Estimates for ideal, clean interfaces

compound; functional; remark; work of separation [J/m²]
Pd2Si (0001) (P-62m)/La2Pd2O5 (110) (P42/m) junction; ML-predicted r2SCAN+rVV10; this method failed a lab check: work of separation; 1.71
BaPd (010) (Cmcm)/Tb (10-10) (P63/mmc) junction; ML-predicted r2SCAN+rVV10; -; 1.19